compound; symmetry; method; elastic anisotropy index Aᵁ
SnRa2Se3F2; Pnma; ML-r²SCAN+rVV10; 0.251